Estimates for ideal, clean interfaces

Q: What does ML-r²SCAN+rVV10 give for tetragonal InBi(001)/B1 MgO(100) (remark: this method failed a lab check: work of separation)?
A: The work of separation is 0.34 J m⁻².

Q: What does ML-r²SCAN+rVV10 give for cubic PbSe(100)/orthorhombic Te₂SO₇(010)?
A: The work of separation is 0.18 J m⁻².